Compound & Symmetry & Functional & Daylight through a 10 nm film [%] \\
\hline
tetragonal ScCa$_{2}$Zn$_{3}$ & P4/mmm & ML-r²SCAN & 36.7 \\